Machine-learning estimates, not calculations

wurtzite GaN, As on N's site next to Zr on Ga's site | surrogate HSE06 | binding energy, neutral complex from neutral partners -0.14 eV